| compound | symmetry | theory | estimated band gap including spin-orbit coupling [eV] |
|---|---|---|---|
| barium aluminosilicate | No. 93 | ML-DFT-HSE06 | 6.66 |
| CuC10As2H6O4Br2 | P-1 | ML-r2SCAN+rVV10 | 1.61 |
| C5H3Cl2HgI2As | No. 15 | ML-DFT-HSE06 | 2.99 |
| Ba2F3ZnGe4 | P-4m2 | ML-DFT-r2SCAN | 0.01 |
| AcLuO3 | No. 167 | ML-DFT-HSE06 | 5.56 |
| RbIn4C4 | No. 220 | ML-DFT-HSE06 | 0.02 |
| Rb2TlIBr2 | No. 164 | ML-DFT-r2SCAN | 3.30 |
| PbBAsH6Br3 | No. 6 | ML-r2SCAN+rVV10 | 2.09 |
| Te3H10N2O5 | No. 33 | ML-DFT-HSE06 | 3.87 |
| ZrMn3Ge2C2 | No. 194 | ML-DFT-r2SCAN | 0.00 |
| ScRu2Sn | No. 225 | ML-DFT-r2SCAN | 0.00 |
| SrCaAu2Bi2 | P-3m1 | ML-DFT-r2SCAN | 0.00 |
| HgScNpO6 | No. 126 | ML-DFT-r2SCAN | 0.73 |
| LaBi2RuN8 | Cmmm | ML-DFT-r2SCAN | 0.00 |
| V6Nb2Au | No. 12 | ML-DFT-r2SCAN | 0.00 |
| Ga(NH3)F3 | No. 1 | ML-r2SCAN+rVV10 | 6.06 |
| In3Ga4S9(AsS4) | No. 148 | ML-DFT-HSE06 | 1.99 |
| Sr2PtB10 | No. 55 | ML-HSEsol | 0.10 |
| La5Sb3 | No. 62 | ML-r2SCAN+rVV10 | 0.00 |
| Pd5AuSn4 | I4 | ML-DFT-r2SCAN | 0.00 |
| Ca6Sc2Sn10Te3Pt9 | P23 | ML-DFT-r2SCAN | 0.00 |
| Sr3Ag2La | No. 65 | ML-DFT-r2SCAN | 0.00 |
| CaTi2Al3TeC4 | No. 194 | ML-DFT-r2SCAN | 0.00 |
| MgIrAs | P6222 | ML-DFT-r2SCAN | 0.00 |